Approximate values from a learned model

compound; symmetry; system; theory; remark; result
1L SnO/HfTe2; -; -; ML-r2SCAN+rVV10 with HSE06 band edges; this method failed a lab check; electron Schottky barrier 2.63 eV
Pt; Fm-3m; dilute Rh solute; ML-r²SCAN; -; enthalpy of solution from the pure element -0.20 eV
Sc2Si2S7; P21/c; -; ML-r²SCAN; without LO-TO splitting; top zone-centre optical mode 613 cm-1
TiIMg; P31m; -; ML-r²SCAN; -; estimated band-gap energy 0.00 eV
film of VAu2 on CdTe(001); -; -; ML-r²SCAN; -; interface energy E_int 0.68 J m⁻²
Sc3AlGa2Sn2Pt8; P1; -; ML-r²SCAN; -; bulk elastic modulus 155 GPa
C2H12AlN2O11P3; Cc; -; ML-r2SCAN+rVV10; -; hole effective mass 15.5 m_0
YMg11In2Cu3Ru; Immm; (112) face; ML-r²SCAN; -; work function φ 3.66 eV
Rb4Zn3V3O12Cl; Cm; -; ML-r²SCAN; -; bulk elastic modulus 36.2 GPa
Cs4In2Co2Ag2Se11; Cmcm; -; ML-r2SCAN+rVV10; -; modulus of rigidity (G) 10.3 GPa
Mg6InSn; P-6m2; -; ML-PBEsol; -; intrinsic resistivity at 300 K 13.3 μΩ·cm
Sc3ZnO; P63/m; -; ML-r²SCAN; -; intrinsic resistivity at 300 K 75 μΩ·cm
Ra2CePdO6; Fm-3m; -; ML-r²SCAN; -; conduction-band effective mass 8.3 m_0
a-Ge18Sb10P13Te59 (at.%); -; -; ML-r2SCAN+rVV10; a learned potential made the glass; Young's modulus 22.7 GPa
Au2SeO3; P21/c; -; ML-r²SCAN; -; hole effective mass 1.59 m_0
film of Ni2In3 on BAs(001); -; -; ML-r²SCAN; -; interface energy E_int 0.88 J m⁻²
CaHgBr4; C2/c; -; ML-HSE06; -; estimated band-gap energy 3.39 eV
Mg7Zr9CuN17; C2/c; -; ML-r²SCAN; -; bulk elastic modulus 192 GPa
MoPt2Sn6; P-3m1; -; ML-r²SCAN; -; formation enthalpy -0.21 eV atom⁻¹
Cu2MgGeTe2S2; C2; calculated at 300 K; ML-r²SCAN; -; monoisotopic lattice thermal conductivity 4.7 W m-1 K-1
Si0.03125Ge0.96875–GaAs heterointerface, pseudomorphic on In0.0625Al0.8125Ga0.125As0.9375Sb0.0625(001); -; -; ML-HSE06 + SOC; this method failed a lab check; ΔEv (Si0.03125Ge0.96875 relative to GaAs) 0.54 eV
CaLa2O4; P1; -; ML-HSE06; -; estimated band-gap energy 4.85 eV
CaTi3O7; Pnma; (110) face, from the bulk band edges; ML-HSE06; -; IP 7.96 eV
CsPu(PO4)2; P-3; -; ML-r2SCAN, quasi-harmonic to first order; -; r²SCAN orientation-averaged coefficient of linear thermal expansion at 300 K 14.4 10⁻⁶/K